Estimates from a network trained on simulations for possibly hypothetical materials (not first-principles results).

ML-r²SCAN predicts that S in Ni at 650 K has a free energy of segregation to grain boundaries of -1.23 eV.
ML-r²SCAN gives Se in Ti at 550 K a free energy of segregation to grain boundaries of -0.59 eV.
ML-r²SCAN gives As in Cu at 850 K a free energy of segregation to grain boundaries of -0.58 eV.
ML-r²SCAN predicts that Li in the Co matrix (T = 550 K) has a free energy of segregation to grain boundaries of -0.24 eV.
ML-r²SCAN gives Mg in the Ni matrix (T = 650 K) a free energy of segregation to grain boundaries of -0.56 eV.
ML-r²SCAN gives Pd in the Al matrix (T = 500 K) a free energy of segregation to grain boundaries of -0.38 eV.
ML-r²SCAN predicts that Ir in the Ni matrix (T = 550 K) has a free energy of segregation to grain boundaries of -0.21 eV.
ML-r²SCAN predicts that Mn in Ni at 800 K has a free energy of segregation to grain boundaries of -0.21 eV.
ML-r²SCAN predicts that bromine in hexagonal close-packed cobalt at 650 K has a free energy of segregation to grain boundaries of -1.10 eV.
ML-r²SCAN gives Ca in the Cu matrix (T = 500 K) a free energy of segregation to grain boundaries of -1.39 eV.
ML-r²SCAN gives Zn in the W matrix (T = 400 K) a free energy of segregation to grain boundaries of -0.93 eV.
ML-r²SCAN predicts that Cl in Co at 600 K has a free energy of segregation to grain boundaries of -1.24 eV.
ML-r²SCAN predicts that Zr in Al at 900 K has a free energy of segregation to grain boundaries of -0.42 eV.
ML-r²SCAN gives H in Ir at 600 K a free energy of segregation to grain boundaries of -0.57 eV.
ML-r²SCAN predicts that V in Pt at 600 K has a free energy of segregation to grain boundaries of 0.00 eV.
ML-r²SCAN gives Cr in the W matrix (T = 650 K) a free energy of segregation to grain boundaries of -0.61 eV.
ML-r²SCAN predicts that Cr in the Ni matrix (T = 550 K) has a free energy of segregation to grain boundaries of -0.18 eV.
ML-r²SCAN gives Cd in Al at 900 K a free energy of segregation to grain boundaries of -0.37 eV.
ML-r²SCAN predicts that Zn in the Ag matrix (T = 600 K) has a free energy of segregation to grain boundaries of -0.14 eV.
ML-r²SCAN predicts that Se in the Al matrix (T = 750 K) has a free energy of segregation to grain boundaries of -0.88 eV.
ML-r²SCAN gives O in the Ru matrix (T = 700 K) a free energy of segregation to grain boundaries of -1.44 eV.
ML-r²SCAN predicts that Na in the Ag matrix (T = 450 K) has a free energy of segregation to grain boundaries of -0.28 eV.
ML-r²SCAN gives Be in the Al matrix (T = 650 K) a free energy of segregation to grain boundaries of -0.37 eV.
ML-r²SCAN predicts that Sb in the Au matrix (T = 750 K) has a free energy of segregation to grain boundaries of -0.34 eV.
ML-r²SCAN predicts that O in the Ti matrix (T = 600 K) has a free energy of segregation to grain boundaries of -0.09 eV.
ML-r²SCAN gives Nb in the Ni matrix (T = 550 K) a free energy of segregation to grain boundaries of -0.62 eV.
ML-r²SCAN predicts that Re in the Pt matrix (T = 700 K) has a free energy of segregation to grain boundaries of 0.00 eV.
ML-r²SCAN gives N in the Al matrix (T = 550 K) a free energy of segregation to grain boundaries of -0.36 eV.
ML-r²SCAN gives Sb in the Mo matrix (T = 600 K) a free energy of segregation to grain boundaries of -1.13 eV.
ML-r²SCAN predicts that chlorine in hexagonal close-packed cobalt at 550 K has a free energy of segregation to grain boundaries of -1.12 eV.
ML-r²SCAN predicts that S in the Au matrix (T = 450 K) has a free energy of segregation to grain boundaries of -0.71 eV.
ML-r²SCAN gives Sr in the Ti matrix (T = 550 K) a free energy of segregation to grain boundaries of -0.49 eV.